Estimates for ideal, clean interfaces

{"formula": "NbGe2(10-10) on AlGaAs2(100) [zincblende (110)]", "xc": "ML-predicted r2SCAN+rVV10", "remark": "this method failed a lab check: work of separation", "work of separation [J m⁻²]": 1.46}
{"formula": "ScGe(010) on Ti5Te4(110)", "xc": "ML-predicted r2SCAN+rVV10", "work of separation [J m⁻²]": 1.17}